Machine-learning estimates, not calculations

At the ML-r2SCAN+rVV10 level, Co(0001) bonded to orthorhombic perovskite-structured LaInO3(001) (remark: this method failed a lab check: a work of adhesion's change between two substrates) shows a work of separation of 1.81 J/m².